cubic MnVZn2 (Fm-3m, No. 225) was studied in ML-r2SCAN, where its transport spin polarization Pt equals 32 %.

Within ML-r²SCAN+rVV10, monoclinic Ba6NbAlSiNi2 (P21/m, No. 11) is found to have a transport spin polarization Pt of -1 %.